Machine-learning estimates, not calculations

| formula | theory | remark | result |
|---|---|---|---|
| I-42d CuBSe2(101) on I-42m Cu2ZnGeS4(001) | surrogate r²SCAN+rVV10 | - | work per unit area to separate the interface into two free surfaces 0.76 J/m2 |
| HfMo$_2$(100) with a Pt$_2$Si(112) overlayer | surrogate r²SCAN+rVV10 | - | work per unit area to separate the interface into two free surfaces 4.53 J/m2 |
| Fm-3m Cu(110) on Cmcm ZrSi2(010) | surrogate r²SCAN+rVV10 | - | work per unit area to separate the interface into two free surfaces 3.81 J/m2 |
| Sr$_2$B$_2$O$_5$(001) with a Ti$_2$O(01$\bar{1}$1) overlayer | surrogate r²SCAN+rVV10 | this method failed a lab check: work of separation | work per unit area to separate the interface into two free surfaces 1.21 J/m2 |
| Fm-3m NbC(100) on I4/m Ta4N5(001) | surrogate r²SCAN+rVV10 | - | work per unit area to separate the interface into two free surfaces 3.48 J/m2 |
| Na(110) with a Pd$_4$S(001) overlayer | surrogate r²SCAN+rVV10 | - | work per unit area to separate the interface into two free surfaces 1.94 J/m2 |
| PdCu$_3$(111) with a Fe$_3$Si(111) overlayer | surrogate r²SCAN+rVV10 | - | work per unit area to separate the interface into two free surfaces 3.23 J/m2 |
| Ni(001) deposited on TiC(110) | surrogate r²SCAN+rVV10 | this method has passed no lab check, and failed one on pairs that react | reversible work per unit area to separate the interface into two free surfaces 4.98 J/m2 |
| Pnnm Ti2Se(110) on P63/mmc Ru(10-10) | surrogate r²SCAN+rVV10 | - | work per unit area to separate the interface into two free surfaces 4.68 J/m2 |
| I41/a BaMoO4(001) on F-43m AlP(111)A | surrogate r²SCAN+rVV10 | - | work per unit area to separate the interface into two free surfaces 0.88 J/m2 |
| TaP(103) with a Ti$_5$Si$_3$(10$\bar{1}$0) overlayer | surrogate r²SCAN+rVV10 | - | work per unit area to separate the interface into two free surfaces 3.84 J/m2 |
| LuMg(110) with an Ir$_4$Si$_5$(001) overlayer | surrogate r²SCAN+rVV10 | - | work per unit area to separate the interface into two free surfaces 3.34 J/m2 |